A fitted model's guesses:

With ML-r2SCAN, we obtain for BaPtCd (F-43m) a phonon-limited resistivity at 300 K of 29.7 μΩ cm. With ML-r2SCAN, we obtain for Pt3TiTe4 (P-43m) a phonon-limited resistivity at 300 K of 101 μΩ cm. With ML-PBEsol, we obtain for Sc3NiAl3Si2 (P-62m) a phonon-limited resistivity at 300 K of 31.3 μΩ cm. Calculations on PtCuIn4 (Pmmn) with ML-PBEsol yield a phonon-limited resistivity at 300 K of 7.7 μΩ cm. With ML-r2SCAN, we obtain for Sc8OsCu2 (C2/m) a phonon-limited resistivity at 300 K of 137 μΩ cm. Calculations on FrUS2 (P6_3/mmc) with ML-PBEsol yield a phonon-limited resistivity at 300 K of 60 μΩ cm. Calculations on WNiRh2 (I4/mmm) with ML-r2SCAN yield a phonon-limited resistivity at 300 K of 16.5 μΩ cm. With ML-r2SCAN, we obtain for Ca2NiZn (R3m) a phonon-limited resistivity at 300 K of 13.5 μΩ cm.